## Ge5SiO12 (P-1, triclinic)
ML-DFT-r2SCAN results
hole mass: 1.82 m0

## In3CoAg3H6F21 (P4/nmm, tetragonal)
ML-DFT-r2SCAN results
hole mass: 13.2 m0

## K2CoO3 (P21/m, monoclinic)
ML-DFT-r2SCAN results
hole mass: 13.2 m0

## Rb2RhBr5 (Cmcm, orthorhombic)
ML-r2SCAN+rVV10 results
hole mass: 4.1 m0

## SmOCl (P4bm, tetragonal)
ML-r2SCAN+rVV10 results
hole mass: 2.01 m0

## Rb3Tl3SrBr8 (R-3m)
ML-r2SCAN+rVV10 results
hole mass: 2.85 m0

## C10H7ClO2 (P-1, triclinic)
ML-r2SCAN+rVV10 results
hole mass: 7.1 m0

## RbMnBrCl2 (R-3m, rhombohedral)
ML-r2SCAN+U+rVV10 results
hole mass: 3.6 m0